# Neural-network predictions for known or invented materials

With ML-r2SCAN shifted to the HSE06 gap, we obtain for La(CN2)F (space group Cmcm) an estimated optical absorption onset relative to E_g of 0.659 eV. With ML-r2SCAN+rVV10, we obtain for Sc5SnGa5 (space group C2/m) an interband contribution to ε_2 at 1 eV of 33.4.